* YAsS (space group I4/mmm): ML-r2SCAN enthalpy of formation -1.77 eV/atom
* Ca4 Ga11 La1 Ni6 Ru1 (space group No. 221): ML-r2SCAN enthalpy of formation -0.48 eV/atom
* Hg5 O4 (space group No. 11): ML-r²SCAN+rVV10 enthalpy of formation -0.40 eV/atom
* Ta4NiP (space group P21/m): ML-r2SCAN enthalpy of formation -0.53 eV/atom